- a-Ca₃₀Si₁₂Te₅₈: ML-r2SCAN+D3 (remark: a learned potential made the glass) energy of formation (E_form) -0.82 eV per atom
- a-Si₀.₇₂Al₀.₂₈OxNy (N/(N+O) = 0.19): ML-r2SCAN (remark: a learned potential made the glass) energy of formation (E_form) -2.53 eV per atom
- a-Ge₀.₁Si₀.₃Te₀.₆: ML-r2SCAN+D3 (remark: a learned potential made the glass) energy of formation (E_form) 0.03 eV per atom
- amorphous Ge7Si16Se77: ML-r2SCAN+D3 (remark: a learned potential made the glass) energy of formation (E_form) -0.21 eV per atom
- a-Ge₁₅Se₃₆Si₁₄Te₃₅: ML-r2SCAN+D3 (remark: a learned potential made the glass) energy of formation (E_form) -0.13 eV per atom
- a-Si₀.₈₁Ti₀.₁₄La₀.₀₅OxNy (N/(N+O) = 0.23): ML-r2SCAN (remark: a learned potential made the glass) energy of formation (E_form) -2.48 eV per atom
- a-Si₀.₅₇Sr₀.₂₂Y₀.₂₁OxNy (N/(N+O) = 0.37): ML-r2SCAN (remark: a learned potential made the glass) energy of formation (E_form) -2.49 eV per atom
- a-Si₀.₆Sc₀.₄O₁.₈: ML-r2SCAN (remark: a learned potential made the glass) energy of formation (E_form) -3.19 eV per atom
- a-As₁₁Se₈₉: ML-r2SCAN+D3 (remark: a learned potential made the glass) energy of formation (E_form) 0.07 eV per atom
- a-As₂₈Ge₂₃Se₃Si₂₆Te₂₀: ML-r2SCAN+D3 (remark: a learned potential made the glass) energy of formation (E_form) 0.02 eV per atom
- amorphous SiO2-La2O3 (molar ratio 96.4:3.6): ML-r2SCAN (remark: a learned potential made the glass) energy of formation (E_form) -2.98 eV per atom
- a-Po₁₇S₆₀Si₂₃: ML-r2SCAN+D3 (remark: a learned potential made the glass) energy of formation (E_form) -0.46 eV per atom
- a-As₁₃Sb₁₆Te₇₁: ML-r2SCAN+D3 (remark: a learned potential made the glass) energy of formation (E_form) 0.07 eV per atom
- a-Si₀.₅₄Al₀.₄₆OxNy (N/(N+O) = 0.06): ML-r2SCAN (remark: a learned potential made the glass) energy of formation (E_form) -2.85 eV per atom
- amorphous MgO-La2O3-GeO2 (molar ratio 58.7:25:16.2): ML-r2SCAN (remark: a learned potential made the glass) energy of formation (E_form) -3.05 eV per atom
- a-Sc₀.₅₃Si₀.₄₇O₁.₇₃₅: ML-r2SCAN (remark: a learned potential made the glass) energy of formation (E_form) -3.29 eV per atom
- a-La₀.₄₄Si₀.₃₂Sr₀.₂₄O₁.₅₄: ML-r2SCAN (remark: a learned potential made the glass) energy of formation (E_form) -3.40 eV per atom
- a-Al₀.₄₉Si₀.₂₂La₀.₁₈Ta₀.₁₁O₁.₇₂: ML-r2SCAN (remark: a learned potential made the glass) energy of formation (E_form) -3.20 eV per atom
- a-Mg₀.₄₈Si₀.₃₇Ti₀.₁₅O₁.₅₂: ML-r2SCAN (remark: a learned potential made the glass) energy of formation (E_form) -2.97 eV per atom
- amorphous As27Si17Ga9Te41Se6: ML-r2SCAN+D3 (remark: a learned potential made the glass) energy of formation (E_form) -0.03 eV per atom
- a-Ga₀.₅₅Ti₀.₄₅O₁.₇₂₅: ML-r2SCAN (remark: a learned potential made the glass) energy of formation (E_form) -2.59 eV per atom
- a-Si₀.₅₆La₀.₄₄OxNy (N/(N+O) = 0.4): ML-r2SCAN (remark: a learned potential made the glass) energy of formation (E_form) -2.52 eV per atom
- amorphous As41Ge17Ga11Te25Se6: ML-r2SCAN+D3 (remark: a learned potential made the glass) energy of formation (E_form) -0.03 eV per atom
- amorphous Si51Sc49 oxynitride with 28% N: ML-r2SCAN (remark: a learned potential made the glass) energy of formation (E_form) -2.71 eV per atom